Estimated by a model fitted to DFT

At the surrogate HSE06 level, a nearest-neighbor pair of a K_i interstitial and carbon replacing an oxygen atom in alpha-quartz GeO2 shows a binding energy with the Fermi level at mid-gap of 0.36 eV.
According to ML-estimated HSE06, the Sn_Zn substitutional defect next to Mo on the Zn sublattice in wurtzite ZnO has a binding energy (positive if they attract) (Mo_Zn(+1) + Sn_Zn(+1) → Mo_Zn–Sn_Zn(+2)) of -0.14 eV.
At the ML-HSE06 level, As on O's site next to F on O's site in rutile TiO2 (P42/mnm) shows a reaction energy gain for As_O(-1) + F_O(0) → As_O–F_O(-1) of 0.12 eV.
According to ML-predicted HSE06, Ge on Al's site next to Te on O's site in alpha-Al2O3 (R-3c) has a binding energy of the pair in charge state -3 of 1.26 eV.
According to ML-estimated HSE06, Te replacing an O atom paired with interstitial H in wurtzite BeO has a binding energy (positive if they attract) (Te_O(0) + H_i(-1) → Te_O–H_i(-1)) of 0.64 eV.
According to surrogate HSE06, the Ge_Sc-Mn_i complex in bixbyite Sc2O3 has a complex binding energy for total charge +5 of -0.51 eV.
At the ML-predicted HSE06 level, Bi replacing a Si atom paired with K on the Si site in silicon shows a pair binding energy at total charge -1 of 1.34 eV.
According to estimated HSE06, Ti occupying one Hf site paired with interstitial Be at nearest-neighbour distance in monoclinic HfO2 (P21/c) has a binding energy for Ti_Hf(-2) + Be_i(0) → Ti_Hf–Be_i(-2) of 0.4 eV.
According to ML-estimated HSE06, Ga on P's site next to Sr on In's site in zinc-blende InP has a binding energy (positive if they attract) (Fermi level at mid-gap) of 0.56 eV.
According to ML-estimated HSE06, a complex of an Y_B substitution and a F interstitial in cubic BAs (F-43m) has a binding energy with pair and constituents neutral of 0.85 eV.
At the surrogate HSE06 level, the Cd_Zn-Mg_Zn complex in cubic ZnSe shows a pair binding energy (Cd_Zn(0) + Mg_Zn(0) → Cd_Zn–Mg_Zn(0)) of 0.07 eV.
At the estimated HSE06 level, Ge on the Si sublattice next to the In-on-Si substitution in β-Si3N4 shows a stabilization energy of the pair in Ge_Si(0) + In_Si(0) → Ge_Si–In_Si(0) of -0.02 eV.
At the estimated HSE06 level, a nearest-neighbor pair of a Mn_Zr substitution and a C_O substitution in zircon, ZrSiO4 shows a fixed-charge binding energy (q = +5) of 2.73 eV.
At the ML-predicted HSE06 level, N on S's site next to interstitial vanadium (V, which isn't a vacancy) in 2H-MoS2 (P63/mmc) shows a complex binding energy (energy cost of separating the pair) for (N_S-vanadium_i)^{+1} formed from N_S^{-1} + vanadium_i^{+2} of 1.55 eV.
According to surrogate HSE06, the nearest-neighbour configuration of Na at a site normally held by Hf and a single F atom replacing O in hafnon, HfSiO4 has an energy gain upon F_O(-1) + Na_Hf(-3) → F_O–Na_Hf(-4) of -0.64 eV.
At the ML-predicted HSE06 level, the nearest-neighbour configuration of the O interstitial and the Au-on-C substitution in 4H-SiC shows a binding energy (positive if they attract) (Fermi level at mid-gap) of 1.26 eV.
At the surrogate HSE06 level, a complex of substitutional Li on the Al sublattice and Ti in place of one La atom in rhombohedral perovskite LaAlO3 shows a binding energy of the complex formed via Li_Al(-2) + Ti_La(-1) → Li_Al–Ti_La(-3) of -0.08 eV.
At the ML-predicted HSE06 level, oxygen replacing a nitrogen atom next to a tantalum atom occupying a gallium site in wurtzite GaN shows a Fermi-level-dependent binding energy at the valence band's top of -1.3 eV.
At the ML-estimated HSE06 level, a complex of one Ba atom in place of a host Zr atom and the W_Zr substitutional defect at nearest-neighbour separation in Hf0.5Zr0.5O2 in hafnia's polar orthorhombic form, with Hf and Zr in alternate (001) planes shows a reaction energy gain for Ba_Zr(0) + W_Zr(+2) → Ba_Zr–W_Zr(+2) of 0.32 eV.
According to estimated HSE06, the La_Ga-Cr_i complex in zinc-blende GaAs has a reaction energy gain for La_Ga(0) + Cr_i(+2) → La_Ga–Cr_i(+2) of 0.26 eV.
At the ML-predicted HSE06 level, a complex of C on the As site and La in place of one Ga atom in CuAu-I ordered InGaAs2 (P-4m2) (an ordered alloy) shows a binding energy of the complex formed via C_As(-1) + La_Ga(0) → C_As–La_Ga(-1) of 0.39 eV.
At the ML-estimated HSE06 level, C on the Ga site next to a missing Sb atom in zinc-blende GaSb (F-43m) shows a pair binding energy (C_Ga(+1) + v_Sb(0) → C_Ga–v_Sb(+1)) of 0.8 eV.
According to ML-estimated HSE06, an extra, interstitial N atom beside As at a N site in wurtzite AlN has a defect-pair binding energy for As_N(0) + N_i(+1) → As_N–N_i(+1) of 0.78 eV.
According to surrogate HSE06, Sc on the Ga sublattice adjacent to Co at an interstitial site in zinc-blende GaP has a fixed-charge binding energy for Sc_Ga(0) + Co_i(0) → Sc_Ga–Co_i(0) of 0.24 eV.